A fitted model's guesses (not first-principles results):

[ML-r²SCAN] B3NiIr2In2Al (Amm2, orthorhombic): K = 175 GPa
[ML-r²SCAN] Ca3SiTeC4 (P1, triclinic): K = 53 GPa
[ML-r²SCAN] SrLa4Al6 (P-6m2, hexagonal): K = 50 GPa
[ML-r²SCAN] Zn7InFe2Ir6 (Imm2): K = 190 GPa
[ML-r²SCAN] TiPd4 (Pnma, orthorhombic): K = 188 GPa
[ML-r2SCAN+rVV10] CsLuSiSe4 (P2_12_12_1, orthorhombic): K = 24 GPa
[ML-r²SCAN] Ca8Bi5Pt2Se2 (P2221): K = 46 GPa
[ML-r²SCAN] UOGa4 (Pmma, orthorhombic): K = 82 GPa
[ML-r²SCAN] Zr2Ti14Fe21Si3 (Cm, monoclinic): K = 141 GPa
[ML-r²SCAN] Ba3ZrSc8Mn12 (P63mc): K = 43 GPa
[ML-r²SCAN] La2IrGe2 (C2/m, monoclinic): K = 78 GPa
[ML-r²SCAN] BaSr2Ca6O9 (P321, trigonal): K = 101 GPa
[ML-r2SCAN+rVV10] Na3Sb (sodium antimonide) (Fm-3m, cubic): K = 24 GPa
[ML-r²SCAN] LaSb2S2 (I4/mmm, tetragonal): K = 63 GPa
[ML-r²SCAN] CaZrMn4Fe4 (P4/mmm, tetragonal): K = 77 GPa
[ML-r²SCAN] V4SiIr3 (P6_3/mmc, hexagonal): K = 267 GPa
[ML-r2SCAN+rVV10] RhCoS4 (P2/m): K = 91 GPa
[ML-r²SCAN] SrLa2Nb2V4Ge5 (Pm-3m, cubic): K = 91 GPa
[ML-r²SCAN] Ca2Cd2Ge2N (I4/mmm, tetragonal): K = 64 GPa
[ML-r²SCAN] B4Zn2CN (P-3m1, trigonal): K = 167 GPa
[ML-r²SCAN] Sn4Zr3TiO12 (Cm, monoclinic): K = 86 GPa
[ML-r²SCAN] Na2AlFeF8 (P3_1, trigonal): K = 52 GPa
[ML-r²SCAN] HfRhPdGa (I-4m2, tetragonal): K = 190 GPa
[ML-r²SCAN] Sr2Y3Mg4Si3Pd2 (Pm, monoclinic): K = 60 GPa